Values estimated by a neural network for real and hypothetical materials:

Within ML-r²SCAN with hybrid band edges, a-ZnSrO2/GaN (remark: a learned potential made the glass; this method failed a lab check) is found to have an electron injection barrier of 0.45 eV.
a-Ti0.5Be0.5O1.09N0.27/4H-SiC was studied in ML-r²SCAN with hybrid band edges (remark: a learned potential made the glass; this method failed a lab check), where its electron injection barrier equals -0.48 eV.
a-BTbO3/single-layer MoS2 was studied in ML-r²SCAN with hybrid band edges (remark: a learned potential made the glass; this method failed a lab check; 4f levels left out), where its electron injection barrier equals 3.36 eV.
Within ML-r²SCAN with hybrid band edges, amorphous Sc0.7Ti0.3O1.65 on monolayer WSe2 (remark: a learned potential made the glass; this method failed a lab check) is found to have an electron injection barrier of 1.10 eV.
Within ML-r²SCAN with hybrid band edges, amorphous Nb1O1.82N0.45 on GaAs (remark: a learned potential made the glass; this method failed a lab check) is found to have an electron injection barrier of 0.29 eV.
a-Lu0.7B0.3S0.91N0.39/4H-SiC was studied in ML-r²SCAN with hybrid band edges (remark: a learned potential made the glass; this method failed a lab check), where its electron injection barrier equals 0.32 eV.
a-Al0.8Nb0.2O1.7/single-layer MoS2 was studied in ML-r²SCAN with hybrid band edges (remark: a learned potential made the glass; this method failed a lab check), where its electron injection barrier equals 1.55 eV.
Within ML-r²SCAN with hybrid band edges, a-Sn0.9Si0.1O1.22N0.52/4H-SiC (remark: a learned potential made the glass; this method failed a lab check) is found to have an electron injection barrier of -1.33 eV.
amorphous Dy0.6Al0.4O1.5 on Si was studied in ML-r²SCAN with hybrid band edges (remark: a learned potential made the glass; this method failed a lab check; 4f levels left out), where its electron injection barrier equals 1.75 eV.
amorphous Zr0.7Sr0.3O1.24N0.31 on Si was studied in ML-r²SCAN with hybrid band edges (remark: a learned potential made the glass; this method failed a lab check), where its electron injection barrier equals 1.18 eV.
Within ML-r²SCAN with hybrid band edges, amorphous AlTaO4 on InGaAs2 (remark: a learned potential made the glass; this method failed a lab check) is found to have an electron injection barrier of 2.54 eV.
Within ML-r²SCAN with hybrid band edges, a-Al2O3/single-layer WS2 (remark: a learned potential made the glass; this method failed a lab check) is found to have an electron injection barrier of 1.79 eV.
a-Zr0.7La0.3O1.85/GaN was studied in ML-r²SCAN with hybrid band edges (remark: a learned potential made the glass; this method failed a lab check), where its electron injection barrier equals 1.54 eV.
a-Al0.5Y0.5O1.29N0.14/GaAs was studied in ML-r²SCAN with hybrid band edges (remark: a learned potential made the glass; this method failed a lab check), where its electron injection barrier equals 1.96 eV.
Within ML-r²SCAN with hybrid band edges, amorphous Lu2Zn2O5 on 4H-SiC (remark: a learned potential made the glass; this method failed a lab check) is found to have an electron injection barrier of -0.90 eV.
a-La0.7Hf0.3ON0.43/Si was studied in ML-r²SCAN with hybrid band edges (remark: a learned potential made the glass; this method failed a lab check), where its electron injection barrier equals 1.16 eV.